triclinic MgMnPrO5 (space group P-1) by ML-r2SCAN+U and HSE06 → αe 12.4 Å³ per formula unit
hexagonal GdCeF2I4 (space group P-6m2) by ML-r2SCAN+rVV10 → energy difference from the first conduction band to the next with the same spin 0.03 eV
monoclinic Gd2PbF8 (space group C2/m) by ML-r2SCAN → energy spacing of the two uppermost valence bands 0.190 eV
triclinic C26H34N2O4 (space group P1) by ML-r2SCAN+rVV10 → F_vib including zero-point energy at 100 K 207.0 meV atom⁻¹
monoclinic Pd2NbTe2Se (space group P2_1/m) by ML-r2SCAN+rVV10 → Im ε_inter at ħω = 0.75 eV 14.9
monoclinic C6H12O4Rh (space group P2_1) by ML-r2SCAN+rVV10 → gap to the next-higher conduction band 0.02 eV
glassy TaAlSrB (atomic ratio Ta:Al:Sr:B = 44:24:12:20) by ML-r2SCAN (remark: a learned potential made the glass) → average coordination number Z 11.2
K2NiF4-structured Sr2TiO4(001)–Pt(111) interface by ML-r2SCAN+rVV10 → interfacial distance 2.48 Å
tetragonal SnRh6W (space group P4/mmm) by ML-r2SCAN → atomisation energy per atom 5.80 eV atom⁻¹
InSbTe (space group Cm), at 300 K by ML-r2SCAN+rVV10 → c-axis phonon thermal conductivity kph 1.45 W/mK
monoclinic Cu2UNaRbSe4 (space group C2/m) by ML-r2SCAN → polaron mass for holes 2.56 m_e
orthorhombic Sn2Pt3Ru3 (space group Pmmm) by ML-r2SCAN → Poisson's ratio σ 0.303
Ag2Co3V2O8(OH)2 (space group C2/m) by ML-HSE06 → below-gap reflectance 0.118
tetragonal AlRhNi2 (space group P4/mmm) by ML-r2SCAN → L* (CIELAB colour) 82.4
orthorhombic Sc2MgO4 (space group Imma) by ML-r2SCAN → F_vib including zero-point energy at 200 K 64.7 meV atom⁻¹
tetragonal plutonium(IV) fluoride (space group P4_2/mnm) by ML-r2SCAN+U+rVV10 shifted to the HSE06 gap → nc(589 nm) 1.62
rhombohedral Rh4Cu3MgCa3 (space group R3m) by ML-r2SCAN → reflectivity (633 nm) 61.3 %
YZn17In (space group P21/c) by ML-r2SCAN → unscreened Drude plasma energy 4.81 eV
TlCdRhF6 (space group Imma) by ML-r2SCAN + SOC → spin-splitting coefficient αVB 0.0000 eV Å
tetragonal YInAs2O8 (space group I-4), temperature: 300 K by ML-r2SCAN → anharmonic linewidth/frequency (heat-capacity-weighted, %) 2.39
orthorhombic Si2CO2 (space group Pnma) by ML-r2SCAN+rVV10 shifted to the HSE06 gap → RI (long-wavelength limit) 1.88
orthorhombic Bi2In2Th (space group Cmcm) by ML-r2SCAN+rVV10 → Im ε_inter at ħω = 3 eV 16.3
orthorhombic AgMgLa2P (space group Cmc2_1) by ML-r2SCAN+rVV10 → F_vib including zero-point energy at 600 K -191 meV atom⁻¹
tetragonal ordered CuIn0.2Al0.8 (space group P4/mmm) by ML-r2SCAN → vm 2.92 km s⁻¹